{"compound": "As2Te3(001)/Ge(111) heterojunction, coincidence cell 3", "method": "ML-r²SCAN+rVV10 with HSE06 band edges", "electron barrier from the substrate into the film [eV]": -0.32}